compound & space group & case & theory & remark & result \\
\hline
triclinic Ba$_6$SrCuPoTeO$_9$ & P$\bar{1}$, No. 2 & - & ML-r²SCAN & - & effective mass of a hole (m*$_h$) 2.82 m_e \\
Hf7Ti14CoS22 & Amm2 & - & ML-r²SCAN & - & estimated energy gap 0.00 eV \\
amorphous B$_{0.74}$Al$_{0.15}$P$_{0.11}$O$_{1.61}$ & - & - & ML-r²SCAN & a learned potential made the glass & static dielectric constant ε$_0$ 3.89 \\
monoclinic NaErCl$_4$ & P2/c, No. 13 & - & ML-r²SCAN and r²SCAN+rVV10 & - & ion-clamped dielectric constant 2.76 \\
CsAsOI4 & Pna21 & - & ML-r²SCAN+rVV10 & - & effective mass of a hole (m*$_h$) 1.48 m_e \\
cubic Cd$_3$ZnSe$_4$ & P$\bar{4}$3m, No. 215 & - & ML-HSEsol & - & E$_f$ -0.75 eV/atom \\
Mo3N2 & R-3c & - & ML-r²SCAN & - & E$_f$ -0.37 eV/atom \\
Ca2Ge5N8 & P-3 & - & ML-r²SCAN & - & ion-clamped dielectric constant 4.83 \\
film of Rh (111) on MoC (10$\bar{1}$0) (tungsten carbide type) & - & - & ML-r²SCAN+rVV10 & this method failed a lab check & work of separation 5.22 J m-2 \\
rhombohedral InGeTe$_3$ & R$\bar{3}$, No. 148 & Te-site Sb, at the allowed chemical potentials that minimize its formation energy & ML-r²SCAN+rVV10 with HSE06 band edges & further charges may be stable & defect formation energy E^f for a mid-gap Fermi level 0.96 eV \\
GaS2 & P21/c & - & ML-r²SCAN and r²SCAN+rVV10 & - & ε$_s$ 7.1 \\
hexagonal WMo$_3$Se$_8$ & P$\bar{6}$m2, No. 187 & neutral Mo vacancy, molybdenum-rich environment & ML-r²SCAN+rVV10 & - & formation energy 6.03 eV \\
hexagonal Zr$_5$Zn$_3$Si (10$\bar{1}$0) & P6$_3$/mcm, No. 193 & - & ML-RPBE & - & RPBE-calculated hydrogen adsorption energy ΔE_H* -0.87 eV \\
tetragonal Al$_2$TeSe$_2$ & I4$_1$md, No. 109 & - & ML-HSE06 & - & ion-clamped dielectric constant 5.36 \\
β-Al1.5Ga0.5O3/β-Al1.25Ga0.75O3 on β-AlGaO3(−201) & - & - & an ML model of a dielectric-dependent hybrid with spin–orbit coupling & this method failed a lab check & electron barrier from β-Al$_{1.5}$Ga$_{0.5}$O$_3$ into β-Al$_{1.25}$Ga$_{0.75}$O$_3$ -0.19 eV \\
tetragonal Pt$_9$In$_2$Al & P4/mmm, No. 123 & - & ML-r²SCAN & - & shear elastic modulus 75 GPa \\